Surrogate-model predictions for known or invented materials (not calculations).

When HfTaN3 [No. 62] is calculated with ML-r2SCAN, the ρ(300 K) is 68 uOhm cm.
When Ta3W2Pd [P4/mmm] is calculated with ML-r2SCAN, the ρ(300 K) is 27 uOhm cm.
We ran ML-r2SCAN on Zn4InSiAg9 [P-1] and found that its ρ(300 K) is 13 uOhm cm.
When KBa7As7Pt16 [No. 122] is calculated with ML-PBEsol + spin-orbit coupling, the ρ(300 K) is 141 uOhm cm.
We ran ML-r2SCAN on Y2Sn3Rh2F [Cmcm] and found that its ρ(300 K) is 44 uOhm cm.
When Sc5Zn6PtAu24 [No. 139] is calculated with ML-r2SCAN, the ρ(300 K) is 20 uOhm cm.
We ran ML-PBEsol + spin-orbit coupling on HfMg2In3Ga5 [No. 164] and found that its ρ(300 K) is 23 uOhm cm.
We ran ML-PBEsol on FeZn2 [No. 139] and found that its ρ(300 K) is 8 uOhm cm.
When Sc11SbAs5Se5 [No. 123] is calculated with ML-r2SCAN, the ρ(300 K) is 27 uOhm cm.
We ran ML-r2SCAN on CaCuGa4 [No. 63] and found that its ρ(300 K) is 19 uOhm cm.
We ran ML-PBEsol on NdCo9Si2 [No. 141] and found that its ρ(300 K) is 68 uOhm cm.
When ZnTi3N2 [No. 194] is calculated with ML-r2SCAN, the ρ(300 K) is 57 uOhm cm.
We ran ML-r2SCAN on FeMg5 [No. 216] and found that its ρ(300 K) is 35 uOhm cm.
We ran ML-PBEsol + spin-orbit coupling on HfZnGa [No. 187] and found that its ρ(300 K) is 24 uOhm cm.
We ran ML-PBEsol on Ti2BN [No. 164] and found that its ρ(300 K) is 21 uOhm cm.
We ran ML-r2SCAN on Zr2NiP [P21/m] and found that its ρ(300 K) is 44 uOhm cm.
When SrZn2Ge [No. 166] is calculated with ML-r2SCAN, the ρ(300 K) is 38 uOhm cm.
When YMg14Ni [No. 38] is calculated with ML-r2SCAN, the ρ(300 K) is 19 uOhm cm.
We ran ML-r2SCAN on DyTaZn4 [P6/mmm] and found that its ρ(300 K) is 32 uOhm cm.
We ran ML-r2SCAN on Pd14CuS [No. 38] and found that its ρ(300 K) is 49 uOhm cm.
When HfRhPtZn [No. 119] is calculated with ML-r2SCAN, the ρ(300 K) is 9 uOhm cm.
When Ti2Ru2Sc [I4/mmm] is calculated with ML-r2SCAN, the ρ(300 K) is 15 uOhm cm.
We ran ML-PBEsol + spin-orbit coupling on Sn2Bi3Te3 [No. 166] and found that its ρ(300 K) is 56 uOhm cm.
When Mn4Sn3 [No. 62] is calculated with ML-r2SCAN, the ρ(300 K) is 75 uOhm cm.
When ScNbCr4 [No. 190] is calculated with ML-r2SCAN, the ρ(300 K) is 59 uOhm cm.
When Sc4InGaN2 [No. 187] is calculated with ML-r2SCAN, the ρ(300 K) is 23 uOhm cm.
We ran ML-r2SCAN on Zr2Y3Cu [No. 99] and found that its ρ(300 K) is 71 uOhm cm.
We ran ML-r2SCAN on La3In5Sn6Pt2 [No. 194] and found that its ρ(300 K) is 60 uOhm cm.
We ran ML-r2SCAN on LaMgGe2 [No. 141] and found that its ρ(300 K) is 38 uOhm cm.
When Y5BiPd3F3 [No. 26] is calculated with ML-r2SCAN, the ρ(300 K) is 77 uOhm cm.
We ran ML-PBEsol + spin-orbit coupling on Ti5Si3B [No. 193] and found that its ρ(300 K) is 53 uOhm cm.
We ran ML-r2SCAN on Ti2Pd3Cu [No. 1] and found that its ρ(300 K) is 43 uOhm cm.